Surrogate-model predictions

Calculations on a Pnma LaScO<sub>3</sub>(001)/Fm-3m SrF<sub>2</sub>(110) junction with ML-estimated r2SCAN+rVV10 yield a work of separation per unit area of 1 J/m².

Calculations on Fm-3m BaO(100) on I-4 Cu2ZnGeTe4(001) with ML-estimated r2SCAN+rVV10 yield a work of separation per unit area of 1 J/m².

With ML-estimated r2SCAN+rVV10, we obtain for a Pm-3m TaIr<sub>3</sub>(111)/Pm-3m Ni<sub>3</sub>Si(111) junction a work of separation per unit area of 4.8 J/m².

With ML-estimated r2SCAN+rVV10, we obtain for P6/mmm NbB2(0001) on P6/mmm MgB2(10-10) a work of separation per unit area of 5.7 J/m².